These notes report only estimates from a machine-learned model of what the named methods would give, not calculations or measurements. Some random noise has been added.

In the ML-HSE06 description of Fe on Cu's site next to W on Cu's site in Cu2O (Pn-3m), the complex binding energy for neutral pair from neutral constituents (isolated defects minus complex) is 3.0 eV.
Here the complex binding energy for neutral pair from neutral constituents (energy released on pairing) for F on Sb's site next to interstitial Na in zinc-blende GaSb (F-43m) is given by ML-HSE06 as about 1.6 eV.
The ML-HSE06 functional places the binding energy Eb (neutral defects, positive if bound) for Fe on La's site next to Se on O's site in rhombohedral LaAlO3 (R-3c) at 2.5 eV.
With exchange and correlation described by ML-HSE06, the pair binding energy (neutral defects, positive means attraction) for Li(i)-Au(Zr) in ordered Hf0.5Zr0.5O2 (Pc, no. 7, ordered alloy phase) is 4.7 eV.
The value we adopt for the ML-HSE06 defect-pair binding energy of ML tungsten disulfide with C occupying one S site sitting right next to an adsorbed Pd atom (remark: all defects neutral) is 2.70 eV.
